Neural-network predictions for materials that may not exist (not calculations):

Calculations on the (0001) surface of BiScO3 (space group R-3) with ML-r²SCAN+U yield a valence band maximum below the vacuum level of 4.66 eV.
Calculations on Li2Ti4O9 (space group C2/m) with ML-r²SCANh (remark: without LO-TO splitting) yield a highest Γ-point phonon frequency of 938 cm⁻¹.
With ML-DFT-r2SCAN, we obtain for a neutral Si vacancy defect in triclinic Ca<sub>8</sub>Ge<sub>7</sub>SiO<sub>24</sub> (space group P-1, triclinic) (silicon-rich environment) a formation energy E<sub>f</sub> of 13.01 eV.
With ML-r²SCAN+rVV10, we obtain for monoclinic WTeO<sub>6</sub> (space group P2<sub>1</sub>/c, monoclinic) a formation energy per atom of -1.65 eV/atom.
With an ML model of the study of adsorption in HSE06+D4 (starting from r²SCAN's structures), we obtain for the (100) monoclinic PaFeSi<sub>2</sub> surface (space group P2<sub>1</sub>, monoclinic) a H* adsorption energy ΔE<sub>ads</sub> (hybrid DFT, HSE06+D4) of -0.54 eV.
With ML-r²SCAN+rVV10, we obtain for P63/mmc MoS2(0001) on P41212 TeO2(100) (remark: this method failed a lab check) a W<sub>sep</sub> of 0.24 J m-2.
With ML-DFT-HSE06, we obtain for monoclinic K<sub>4</sub>Pd(PO<sub>4</sub>)<sub>2</sub> (space group C2/m, monoclinic) an estimated electronic band gap of 3.99 eV.
Calculations on melt-quenched amorphous Al<sub>0.61</sub>La<sub>0.25</sub>Hf<sub>0.14</sub>O<sub>0.224</sub>N<sub>0.897</sub> with ML-r²SCAN+rVV10 (remark: a learned potential made the glass) yield an energy of formation of -1.85 eV/atom.
Calculations on trigonal Rh<sub>3</sub>SBr<sub>7</sub> (space group P3m1, trigonal) with ML-DFT-HSE06 yield an estimated electronic band gap of 2.21 eV.
Calculations on the (100) monoclinic CaCoCl<sub>5</sub> surface (space group P2<sub>1</sub>, monoclinic) with ML-DFT-r2SCAN yield a surface energy σ of 0.10 J m-2.
With ML-DFT-r2SCAN, we obtain for tetragonal Sr<sub>3</sub>Mg<sub>3</sub>ScSn<sub>10</sub>Rh<sub>11</sub> (space group I4/mmm, tetragonal) an estimated electronic band gap of 0.00 eV.
Calculations on the (001) orthorhombic Ga<sub>2</sub>TcAl surface (space group Cmcm, orthorhombic) with ML-DFT-r2SCAN yield an E<sub>vac</sub> − E<sub>F</sub> of 4.36 eV.
With ML-DFT-r2SCAN, we obtain for LiAlP2Se6 (space group P-31c) (remark: without LO-TO splitting) a highest Γ-point phonon frequency of 499 cm⁻¹.
With ML-r²SCAN+rVV10, we obtain for LiPd(10-11)/Dy(0001) (remark: this method failed a lab check) a W<sub>sep</sub> of 2.66 J m-2.
With ML-DFT-r2SCAN, we obtain for the (101) tetragonal Ti<sub>2</sub>Fe surface (space group I4/mmm, tetragonal) a surface energy σ of 2.34 J m-2.
Calculations on a HfGe<sub>2</sub>(021) contact on CaF<sub>2</sub>(111) with ML-r²SCAN+rVV10 with HSE06 band edges (remark: this method failed a lab check) yield an electron barrier height of 3.47 eV.
With ML-r²SCAN+rVV10 with HSE06 band edges, we obtain for the trigonal La<sub>2</sub>O<sub>3</sub>(0001)/CaCN<sub>2</sub>(01-12) heterointerface an E<sub>v</sub>(La<sub>2</sub>O<sub>3</sub>) - E<sub>v</sub>(CaCN<sub>2</sub>) of -0.81 eV.
Calculations on orthorhombic Ga<sub>2</sub>CuSeBrO<sub>2</sub> (space group Pnma, orthorhombic) with ML-r²SCAN+rVV10 yield an electron band mass of 0.29 m₀.
Calculations on CaCdO2 (space group Pmmn) with ML-DFT-HSE06 yield an estimated electronic band gap of 2.88 eV.
With ML-r²SCAN+rVV10, we obtain for In(101)/ZrS<sub>2</sub> monolayer a W<sub>ad</sub> (unrelaxed) of 0.57 J m-2.
Calculations on a F-on-Se substitution in monoclinic tin selenohypodiphosphate (space group P2<sub>1</sub>/c, monoclinic) (growth conditions giving the lowest defect formation energy) with ML-r²SCAN+rVV10 with HSE06 band edges (remark: further charges may be stable) yield a defect formation enthalpy with the Fermi energy at midgap of 0.84 eV.
Calculations on ErCoH6 (space group R-3m) with ML-DFT-r2SCAN yield a hole effective mass of 1.54 m₀.
With ML-DFT-HSE06, we obtain for monoclinic Ba<sub>3</sub>CuAs<sub>2</sub>PbO<sub>10</sub> (space group P2<sub>1</sub>/c, monoclinic) an ion-clamped dielectric constant of 3.52.
With ML-r²SCAN+rVV10 with HSE06 band edges, we obtain for a FePd(100) contact on ZrCoBi(110) (remark: this method failed a lab check) an electron barrier height of 0.50 eV.